Crystal & Symmetry & System & Method & Remark & Result \\
\hline
VMoCoPt & Pmmm & V and Pt on each other's sites, charge: 0 & ML-r2SCAN & - & close anti-site pair energy 0.63 eV \\
melt-quenched amorphous As$_9$Sb$_{20}$Se$_{71}$ (at.%) & - & - & an ML model of a learned potential & - & mass density 4.81 g/cm3 \\
melt-quenched amorphous Si$_{0.66}$Y$_{0.34}$O$_{0.663}$N$_{0.778}$ & - & - & ML-r²SCAN with HSE06's shift & a learned potential made the glass; this method failed a lab check & predicted Tauc band gap 4.44 eV \\
melt-quenched amorphous (Ga$_2$O$_3$)$_{0.277}$(La$_2$O$_3$)$_{0.262}$(ZnO)$_{0.308}$(SnO$_2$)$_{0.154}$ & - & - & ML-r²SCAN+rVV10 & a learned potential made the glass & mass density 5.86 g/cm3 \\
(01$\bar{1}$4) Mn$_3$Ni$_2$Rh surface & P$\bar{3}$m1 & - & ML-RPBE & - & E$_{ads}$ of CH$_3$ (RPBE) 0.60 eV \\
VFeSb(110)/InVO$_4$(010) & - & - & ML-r²SCAN+rVV10 with HSE06 band edges & - & valence band step from InVO$_4$ to VFeSb 2.86 eV \\
Sc$_9$InAl$_2$ & P4/mmm & - & ML-r2SCAN & - & ω$_p$ 2.49 eV \\
In$_2$SiTe$_3$Se & P$\bar{6}$2c & - & ML-rev-vdW-DF2 & - & predicted VBM–CBM gap 0.32 eV \\
Sr$_3$Cu$_2$RuO$_9$ & P$\bar{3}$m1 & - & ML-r2SCAN & - & predicted VBM–CBM gap 0.00 eV \\
CaLa$_{31}$O$_{32}$Se$_8$S$_{16}$ & Pmm2 & - & ML-r2SCAN & - & bulk modulus B 80 GPa \\
dicesium disulfide & Immm & T = 300 K & ML-r2SCAN & - & isotopically pure lattice thermal conductivity 0.89 W/mK \\
V(110)–BaF$_2$(111) interface & - & - & ML-r²SCAN+rVV10 & this method failed a lab check & work of separation 0.77 J m-2 \\